{"compound": "K (110)/Al-ended Nb2AlC (0001)", "method": "ML-r2SCAN+rVV10", "remark": "this method failed a lab check", "work of interfacial separation per unit area [J m⁻²]": 0.91}
{"compound": "hafnium niobium oxide (HfNb4O8)", "space_group": "Cmce", "method": "ML-r²SCAN", "mh* [m₀]": 1.30}
{"compound": "lanthanum (La)", "space_group": "P63/mmc", "system": "dilute Cr impurity", "method": "ML-r²SCAN", "heat of solution ΔH_sol from the pure element [eV]": 0.95}
{"compound": "intermetallic Ta3Nb8", "space_group": "P312", "method": "ML-r²SCAN", "shear modulus G [GPa]": 35.2}
{"compound": "Ta dissolved in Ni at 550 K", "method": "ML-r²SCAN", "segregation free energy at grain boundaries (ΔF_seg) [eV]": -0.51}
{"compound": "Si9H14F5NSe", "space_group": "P-1", "method": "ML-r2SCAN+rVV10", "mh* [m₀]": 3.3}
{"compound": "potassium silver neptunium sulfide (K2Ag2NpS4)", "space_group": "C2/m", "system": "K-site La (LaK)", "method": "ML-HSE", "remark": "further charges may be stable", "trap level Et − Ev (+/0) [eV]": 1.62}
{"compound": "Ge2H2O4Pt", "space_group": "P212121", "method": "ML-HSE", "ion-clamped dielectric constant": 3.44}
{"compound": "barium tantalum vanadium oxide (BaTa2V2O8)", "space_group": "C2", "method": "ML-r2SCAN+U", "me* [m₀]": 3.9}
{"compound": "C16H20CoN2O18", "space_group": "P-1", "method": "ML-r2SCAN+U+rVV10", "me* [m₀]": 5.6}
{"compound": "Y7Ta3O18", "space_group": "P-1", "method": "ML-r²SCAN", "formation energy [eV atom⁻¹]": -3.70}
{"compound": "Mo2N (101) on top of BP (100)", "method": "ML-r2SCAN+rVV10 with HSE06 band edges", "remark": "this method failed a lab check", "φBn [eV]": 1.15}
{"compound": "vanadium tungsten selenide (V5W4Se16)", "space_group": "Pmma", "system": "(1 0 0) facet", "method": "ML-r²SCAN", "WF [eV]": 5.25}
{"compound": "NiTe2–MoSi2N4 monolayer interface", "method": "ML-r2SCAN+rVV10 with HSE06 band edges", "remark": "this method failed a lab check", "φBn [eV]": 0.95}
{"compound": "intermetallic YPd4Ga3", "space_group": "P4/mmm", "method": "ML-r²SCAN", "estimated bandgap [eV]": 0.00}
{"compound": "nickel palladium telluride (NiPdTe2)", "space_group": "P-1", "system": "(1 1 2) facet", "method": "ML-r²SCAN", "γ_surf [J m⁻²]": 0.37}
{"compound": "copper aluminum yttrium sulfide (Cu2Al2YS3)", "space_group": "C2", "system": "Cu vacancy (VCu), at the allowed chemical potentials that minimize its formation energy", "method": "ML-r2SCAN with HSE06 band edges", "remark": "further charges may be stable", "defect formation energy E^f for a mid-gap Fermi level [eV]": 0.18}
{"compound": "intermetallic MgAu2Ag2(0 2 1) surface", "space_group": "Pmmn", "method": "ML-r²SCAN", "WF [eV]": 4.40}
{"compound": "CaS (100) deposited on BaTiSi3O9 (0001)", "method": "ML-r2SCAN+rVV10 with HSE06 band edges", "valence band offset ΔEv (positive if lower in BaTiSi3O9) [eV]": 1.82}
{"compound": "ZnV2O6", "space_group": "C2/m", "system": "Li on Zn's site, in the growth that favours it most", "method": "ML-r2SCAN with HSE06 band edges", "remark": "further charges may be stable", "defect formation energy E^f for a mid-gap Fermi level [eV]": 0.69}
{"compound": "intermetallic Ni4Pt3Ir4", "space_group": "Immm", "method": "ML-r²SCAN", "estimated bandgap [eV]": 0.00}
{"compound": "potassium silver cerium fluoride (KAgCeF6)", "space_group": "P-3", "method": "ML-r²SCAN", "bulk modulus K [GPa]": 51.6}
{"compound": "GeMo2O8", "space_group": "C2", "method": "ML-G0W0 with spin-orbit coupling", "estimated bandgap [eV]": 4.32}
{"compound": "rubidium titanium fluoride (Rb2TiF8)", "space_group": "C2/m", "system": "(0 0 1) facet, from the bulk band edges", "method": "ML-r²SCAN", "ionization energy [eV]": 8.64}
{"compound": "niobium vanadium oxide (NbVO5)", "space_group": "I-4", "method": "ML-r²SCAN", "estimated bandgap [eV]": 2.35}
{"compound": "Al3SBr3Cl4", "space_group": "P3m1", "method": "ML-r²SCAN", "r2SCAN-calculated ε_inf": 3.14}
{"compound": "Ag3Pt on a HfSiO4 substrate", "method": "ML-r²SCAN", "remark": "a learned potential made the glass", "unrelaxed work of separation [J m⁻²]": 0.45}
{"compound": "amorphous Ge0.66Te0.34", "method": "an ML model of a learned potential", "mass density [g/cm^3]": 5.20}
{"compound": "BaPaO3", "space_group": "Pm-3m", "system": "Pa migration by the vacancy mechanism, charge: 2, path: the easiest", "method": "ML-r2SCAN on a learned potential's paths", "E_mig [eV]": 2.59}
{"compound": "interface of β-Al0.25In0.25Ga1.5O3 with β-Al0.5In0.5GaO3 (substrate: β-Al0.75In0.5Ga0.75O3(001))", "method": "an ML model of a dielectric-dependent hybrid + spin-orbit coupling", "remark": "this method failed a lab check", "conduction band offset ΔEc (positive if lower in β-Al0.25In0.25Ga1.5O3) [eV]": 0.01}
{"compound": "intermetallic MgFeIr2", "space_group": "Fm-3m", "method": "ML-r²SCAN", "bare plasma frequency ωpl [eV]": 5.42}
{"compound": "intermetallic LaRh3Cu2", "space_group": "P6/mmm", "method": "ML-DFT-LDA", "formation energy [eV atom⁻¹]": -0.32}